Estimates for ideal, clean interfaces

Q: What does ML-r2SCAN+rVV10 give for a MoSi2 (101) (I4/mmm)/TiGe2 (010) (Fddd) junction?
A: The work of interfacial separation is 2.6 J m-2.

Task: estimate the ML-r2SCAN+rVV10 result for a SrSnO3 (001) (Pnma)/AlF3 (11-20) (R-3c) junction.
Answer: work of interfacial separation 1.6 J m-2

Task: estimate the ML-r2SCAN+rVV10 result for Fm-3m ScSb(100) on P63/mmc YSF(10-10) (remark: this method failed a lab check: work of separation).
Answer: work of interfacial separation 0.4 J m-2

Q: What does ML-r2SCAN+rVV10 give for a LaCd (110) (Pm-3m)/Zr (0001) (P6_3/mmc) junction?
A: The work of interfacial separation is 2.4 J m-2.

Task: estimate the ML-r2SCAN+rVV10 result for Fm-3m TaC(100) on P63/mmc PtSb(10-11).
Answer: work of interfacial separation 2 J m-2

Task: estimate the ML-r2SCAN+rVV10 result for C2/m BaBiO3(010) on F-43m AlSb(110).
Answer: work of interfacial separation 1.9 J m-2

Task: estimate the ML-r2SCAN+rVV10 result for a Sc5Ge3 (10-10) (P6_3/mcm)/Cr2AlC (0001) (P6_3/mmc) junction.
Answer: work of interfacial separation 4 J m-2

Q: What does ML-r2SCAN+rVV10 give for Fm-3m Au(100) on P6/mmm MgB2(10-11)?
A: The work of interfacial separation is 2.4 J m-2.

Task: estimate the ML-r2SCAN+rVV10 result for the Ce (111)–CaF2 (111) interface (remark: this method failed a lab check: a work of adhesion's change between two substrates).
Answer: work of separation (WoS) 0.7 J m-2

Task: estimate the ML-r2SCAN+rVV10 result for a Hf2Ge (112) (I4/mcm)/Ca4P2O (101) (I4/mmm) junction (remark: this method failed a lab check: work of separation).
Answer: work of interfacial separation 1.5 J m-2

Task: estimate the ML-r2SCAN+rVV10 result for a HfO2 (101) (P4_2/nmc)/Sb2Te3 (0001) (R-3m) junction.
Answer: work of interfacial separation 0.4 J m-2

Task: estimate the ML-r2SCAN+rVV10 result for Pnnm CaBr2(010) on R3m RbIO3(11-20).
Answer: work of interfacial separation 0.7 J m-2